Learned estimates of DFT results for possibly hypothetical materials.

ML-r²SCAN+rVV10 with HSE06 band edges run on Cu(001) on top of LaInO₃(100) finished: electron Schottky barrier = 1.48 eV
ML-r²SCAN+rVV10 with HSE06 band edges run on Na(110) on CaWO4(112) (scheelite structure) finished: electron Schottky barrier = 0.46 eV
ML-r²SCAN+rVV10 with HSE06 band edges run on Ag(001) on top of Cu₂O(111) finished: electron Schottky barrier = 0.94 eV
ML-r²SCAN+rVV10 with HSE06 band edges run on Au(001) on BaF2(111) (fluorite structure) finished: electron Schottky barrier = 4.36 eV
ML-r²SCAN+rVV10 with HSE06 band edges run on Re(0001) on top of La₂O₃(0001) finished: electron Schottky barrier = 1.87 eV
ML-r²SCAN+rVV10 with HSE06 band edges run on Tl(0001) on top of rutile-structured GeO₂(110) finished: electron Schottky barrier = 0.34 eV
ML-r²SCAN+rVV10 with HSE06 band edges run on Pt(111) on NaTaO3(001) (orthorhombic perovskite structure) finished: electron Schottky barrier = 0.95 eV
ML-r²SCAN+rVV10 with HSE06 band edges run on Ir(111) on K-ended KMgF3(001) (cubic perovskite structure) finished: electron Schottky barrier = 6.16 eV